Pd$_{8}$GeBi$_{2}$ (C2/m)
functional: ML-r²SCAN
A^U: 1.87

YGa5Co (P4/mmm)
functional: ML-r²SCAN
A^U: 0.100

Zr$_{2}$Ca$_{3}$Nb$_{2}$ (C2/m)
functional: ML-r²SCAN
A^U: 0.98

CoCaV$_{4}$O$_{12}$ (P1)
functional: ML-r²SCAN+U
A^U: 0.62